Surrogate-model predictions (not first-principles results).

Within ML-r²SCAN, Ba<sub>2</sub>Si<sub>3</sub> (Cmcm, #63) is found to have a crystal density of 4.25 g/cm3.

O<sub>11</sub>S (C2, #5) was studied in ML-r2SCAN+rVV10, where its crystal density equals 1.97 g/cm3.

Within ML-HSE06+D3, Be8Cd2WS13 (I-4) is found to have a crystal density of 3.71 g/cm3.

La<sub>3</sub>N<sub>4</sub>Y (P2/c, #13) was studied in ML-r²SCAN, where its crystal density equals 6.61 g/cm3.

CaCo (Cmcm, #63) was studied in ML-optB86b-vdW, where its crystal density equals 3.67 g/cm3.

Within ML-PBEsol, Pd<sub>3</sub>SiY (I4mm, #107) is found to have a crystal density of 8.41 g/cm3.

Within ML-r²SCAN, AsAu<sub>4</sub>In (Pnma, #62) is found to have a crystal density of 13.5 g/cm3.

CaCu<sub>18</sub>O<sub>24</sub>Y<sub>2</sub> (Cmmm, #65) was studied in ML-r2SCAN+U, where its crystal density equals 5.82 g/cm3.

Within ML-r²SCAN, As<sub>2</sub>MoO<sub>8</sub> (P2<sub>1</sub>/c, #14) is found to have a crystal density of 4.06 g/cm3.

Within ML-r²SCAN, GaSc<sub>2</sub>Te (Pmma, #51) is found to have a crystal density of 5.16 g/cm3.

Within ML-r²SCAN, Ca<sub>4</sub>InSi<sub>3</sub> (Pmm2, #25) is found to have a crystal density of 2.88 g/cm3.

Within ML-r²SCAN, Ca<sub>2</sub>Pt<sub>3</sub>Rh<sub>2</sub> (R3m, #160) is found to have a crystal density of 11.4 g/cm3.